Predictions of a model fitted to DFT for materials that may not exist (not calculations):

At the ML-DFT-r2SCAN level, Ba2IF3 in P4/nmm shows an effective mass of a hole (m*_h) of 1.85 m₀.
According to ML-DFT-r2SCAN, Ra2TeO5 in Pnma has a B_0 of 83 GPa.